Surrogate-model predictions

Pd₅B₂(100) (C2/c) covered by Ho(0001) (P6₃/mmc) by ML-r²SCAN+rVV10 → work of separation per unit area 4.01 J m⁻²